Na2RbBr5 (Fm-3c) by ML-r2SCAN+SOC -> valence-band spin-splitting strength αv 0.0000 eV Å
Ca6Th5Mg4H40 (C2/m) by ML-r2SCAN+SOC -> valence-band spin-splitting strength αv 0.0000 eV Å
orthorhombic AlRhO3 (Cmcm) by ML-r2SCAN+SOC -> valence-band spin-splitting strength αv 0.0000 eV Å
Sc2(SeO4)3 (R-3c) by ML-r2SCAN+SOC -> valence-band spin-splitting strength αv 0.0000 eV Å
triclinic magnesium pyrovanadate by ML-r2SCAN+SOC -> valence-band spin-splitting strength αv 0.0000 eV Å
orthorhombic KNaP3 (Fmmm) by ML-r2SCAN+SOC -> valence-band spin-splitting strength αv 0.0000 eV Å
Mn2Pt(OH)8 (P21/c) by ML-r2SCAN+SOC -> valence-band spin-splitting strength αv 0.0000 eV Å
triclinic C17H16O4In (P-1) by ML-r2SCAN+SOC -> valence-band spin-splitting strength αv 0.0000 eV Å
cubic Ag3SF (Pm-3m) by ML-r2SCAN+SOC -> valence-band spin-splitting strength αv 0.0000 eV Å
I2GeBr6 (Fm-3m) by ML-r2SCAN+SOC -> valence-band spin-splitting strength αv 0.0000 eV Å
NaGaOS (Cmc21) by ML-r2SCAN+SOC -> valence-band spin-splitting strength αv 0.0884 eV Å
hexagonal perovskite Ba5Ta4O15 by ML-r2SCAN+SOC -> valence-band spin-splitting strength αv 0.0000 eV Å
rhombohedral Sr3Ga2(TeO3)6 (R-3c) by ML-r2SCAN+SOC -> valence-band spin-splitting strength αv 0.0000 eV Å
triclinic Ba2LaTi3WO10 (P-1) by ML-r2SCAN+SOC -> valence-band spin-splitting strength αv 0.0000 eV Å
ZrC6N4H8F6 (Cmmm) by ML-r2SCAN+SOC -> valence-band spin-splitting strength αv 0.0000 eV Å
triclinic C9H10ClFO3Te (P-1) by ML-r2SCAN+SOC -> valence-band spin-splitting strength αv 0.0000 eV Å